* Ca2V2O7 (C2/c): ML-HSE06 hybrid DFT estimated band gap 4.88 eV